Machine-learning estimates, not calculations

estimated r2SCAN predicts that vacancy-assisted diffusion of substitutional H on C sites in 4H-SiC (P63mc, hexagonal) (q=+1) has a migration barrier of 2.75 eV.